## C8H5NO3 [P21/c], interstitial O
ML-r2SCAN with HSE06 band edges results
remark: further charges may be stable
(+/0) CTL above the VBM: 0.5 eV

## LuBi3O6 [P21/c], (010) surface
ML-r2SCAN results
ionization potential: 5.1 eV

## Na2PuTa3O12 [R-3m]
ML-r2SCAN results
effective mass of electrons: 3 mₑ

## Sc2Ni3Rh3 [Pmmm]
ML-r2SCAN results
intraband plasma frequency: 4.5 eV

## Co3In3P4 [Pm]
ML-HSE06 results
estimated energy gap: 0.0 eV

## Sr2CaAl2As4 [C2/m]
ML-r2SCAN and r2SCAN+rVV10 results
static k value: 16

## K2(H3PO4)(TeO4) [Pc]
ML-HSE06 results
estimated energy gap: 5.3 eV

## zinc telluride/ZnSeTe (62.5% Te) heterojunction on Hg0.3125Mg0.6875Se(110)
ML-HSE06 + SOC results
remark: this method failed a lab check
conduction band offset (ZnSe0.375Te0.625 relative to ZnTe): -0.5 eV

## Y3ScO7(011) [C2221]
ML-RPBE results
RPBE Ead(OH): 0.6 eV

## ordered CaSe0.75S0.25 [R3m], F_S, growth conditions most conducive to defect formation
ML-r2SCAN with HSE06 band edges results
remark: further charges may be stable
defect formation enthalpy with the Fermi energy at midgap: 0.3 eV

## Ir4CrTe4(210) [I4/m]
ML-r2SCAN+rVV10 results
work function φ: 4.5 eV

## ZnIn2SnO6 [R3]
ML-r2SCANh results
optical permittivity ε_opt: 4.1

## Rh3MnO [Pm-3m]
ML-r2SCAN results
electrical resistivity at 300 K: 34 μΩ-cm

## LuYCu2O4 [P-3m1]
ML-r2SCAN results
effective hole mass: 4 mₑ

## BiTa7O19 [P-6c2]
ML-r2SCAN results
mean κ_lat at 300 K with no phonon–isotope scattering (r2SCAN phonon BTE): 1.5 W m⁻¹ K⁻¹

## HfIrAg [Cmcm]
ML-r2SCAN results
electrical resistivity at 300 K: 20 μΩ-cm